Estimates for ideal, clean interfaces

Compound	Method	Remark	Result
lithium(100) grown on yttrium phosphide (100)	ML-predicted r²SCAN+rVV10	-	work of interfacial separation 0.94 J/m^2
GST(0001) grown on zinc metagermanate (0001)	ML-predicted r²SCAN+rVV10	-	work of interfacial separation 0.42 J/m^2
Zr₂Se(010) grown on gallium antimonide (110)	ML-predicted r²SCAN+rVV10	this method failed a lab check: work of separation	work of interfacial separation 1.93 J/m^2
R-3m NaErS2(0001) on P-3m1 La2O3(01-11)	ML-predicted r²SCAN+rVV10	-	work of interfacial separation 0.61 J/m^2
Fm-3m Ca(100) on Fddd RuGa2(001)	ML-predicted r²SCAN+rVV10	this method failed a lab check: work of separation	work of interfacial separation 2.12 J/m^2
P63/mcm Ti5Si3(10-10) on Fm-3m ThN(110)	ML-predicted r²SCAN+rVV10	-	work of interfacial separation 3 J/m^2
Ir₃Ge₇(110) grown on TiRe(110)	ML-predicted r²SCAN+rVV10	-	work of interfacial separation 4.26 J/m^2
copper(001) bonded to Nb-terminated Nb₂AlC(0001)	ML-predicted r²SCAN+rVV10	this method has passed no lab check, and failed one on pairs that react	work of separation (WoS) 4.53 J/m^2